Estimates, from a fitted model

Columns: ML-estimated enthalpy of formation ΔH_f [eV per atom]; ML-estimated Debye temperature [K]; ML-estimated thermal expansion coefficient [×10⁻⁶ K⁻¹]
Pr$_{2}$Eu$_{2}$Ta$_{2}$P$_{2}$O$_{15}$: -3.34 390 6.5
Sm$_{5}$Ir$_{4}$ (No. 62): -0.69 180 11
ZnN$_{2}$O$_{4}$: -0.60 290 22
Lu2Se3: -2.02 220 9
BiCo$_{2}$: 0.19 230 15
ScCu4: -0.20 340 15
Gd$_{3}$Au: -0.51 160 15
CsIF2: -1.98 140 41